Q: What does ML-r²SCAN give for BiNa3Y2S6 (space group #31)?
A: The shear modulus is 29.3 GPa.